Neural-network predictions for possibly hypothetical materials (not first-principles results):

- amorphous Si57Sc31Al12 oxide: ML-r2SCAN (remark: a learned potential made the glass) formation energy -3.15 eV atom⁻¹
- In3ZrN (space group Pm-3m): ML-r2SCAN enthalpy of formation -0.39 eV atom⁻¹